Estimates, from a fitted model

Columns: ML-estimated hardness [GPa]; ML-estimated bulk modulus K [GPa]; ML-estimated atomic volume Ω [Å³]; ML-estimated formation enthalpy [eV/atom]; ML-estimated melting point [kelvins]
Sm2Ti2S7, 3.23 80 20.2 -1.9 1529
La2CeB8C6, 15.9 150 11.04 -0.51 2328
CrSe5, 1.24 21 24.1 -0.26 695
LaCu4Ag, 4.62 100 16.35 -0.17 1215
Ti0.16Zr0.84C (space group Fm-3m), 26.9 220 12.74 -1.0 3484
La0.57Nd0.43B6, 24.3 180 10.13 -0.51 2912
Ti0.1Mo0.9N, 23.1 330 10.21 -0.60 2064
LaTaS4, 2.61 70 22.5 -1.7 1619
HfB2C2, 9.4 190 9.13 -0.53 2886
Y2.96Nd0.04Ga5O12, 14.8 180 11.60 -2.9 2058
YbSi2 (ytterbium disilicide), 4.46 80 18.34 -0.55 1574
TbCrB4, 24.6 210 9.94 -0.69 2447
Mo2GeC, 4.90 240 12.93 -0.16 2009
Ir0.993Pd0.009Os0.006Ga0.993Te0.993, 5.4 120 20.2 -0.50 1467
ZnPt2Se3, 2.52 80 20.1 -0.50 1289
ZrNiWC3, 17.0 270 10.56 -0.38 2258
Co3Te4, 3.70 73 20.0 -0.19 1141
Ta0.88Re0.12, 4.50 220 17.65 -0.12 2966
DyVB4, 21.2 210 10.00 -0.75 2555
HfZrNi4P2, 8.9 180 13.20 -1.0 1850
Y0.06V0.94, 4.26 150 14.73 -0.02 1867
Na9Ni2O7, 3.40 56 13.79 -1.5 1227
Mn3Cd4, 2.15 67 18.43 0.01 994
ZrN2, 23.4 280 10.11 -1.3 2386